Machine-learning estimates, not calculations

## orthorhombic Sr$_{2}$PdO$_{3}$ (001)/tetragonal MgF$_{2}$ (100) interface
ML-predicted r2SCAN+rVV10 results
W$_{sep}$: 0.38 J/m²

## CrB-type NiB (111)/cubic La$_{2}$O$_{3}$ (110) interface
ML-predicted r2SCAN+rVV10 results
remark: this method failed a lab check: work of separation
W$_{sep}$: 0.88 J/m²

## spinel Mg$_{2}$GeO$_{4}$ (110)/orthorhombic CaZrO$_{3}$ (001) interface
ML-predicted r2SCAN+rVV10 results
W$_{sep}$: 2.87 J/m²

## SiC (100) (F-43m)/orthorhombic YCuS$_{2}$ (100) interface
ML-predicted r2SCAN+rVV10 results
W$_{sep}$: 2.24 J/m²

## Pm-3m YPt3(110) on P4/mbm Ta3B2(100)
ML-predicted r2SCAN+rVV10 results
W$_{sep}$: 4.87 J/m²

## fcc Rh (100)/tetragonal WSi$_{2}$ (101) interface
ML-predicted r2SCAN+rVV10 results
W$_{sep}$: 5.03 J/m²

## Cmcm CaAg(001) on Pnma YScO3(100)
ML-predicted r2SCAN+rVV10 results
remark: this method failed a lab check: work of separation
W$_{sep}$: 1.46 J/m²

## cubic CoAl (110)/rhombohedral Al$_{4}$C$_{3}$ (0001) interface
ML-predicted r2SCAN+rVV10 results
remark: this method failed a lab check: work of separation
W$_{sep}$: 1.56 J/m²

## orthorhombic Ag2BaSnSe4 (001) with a monoclinic Zn3Mo2O9 (001) overlayer
ML-predicted r2SCAN+rVV10 results
W$_{sep}$: 1.11 J/m²

## hexagonal Ho (10-10)/trigonal SiO$_{2}$ (10-10) interface
ML-predicted r2SCAN+rVV10 results
remark: this method failed a lab check: work of separation
W$_{sep}$: 3.62 J/m²

## CsCl-type ThTe (110)/tetragonal NbTe$_{4}$ (110) interface
ML-predicted r2SCAN+rVV10 results
W$_{sep}$: 1.56 J/m²

## tetragonal BaNb$_{7}$O$_{9}$ (001)/monoclinic CuAl (001) interface
ML-predicted r2SCAN+rVV10 results
W$_{sep}$: 1.49 J/m²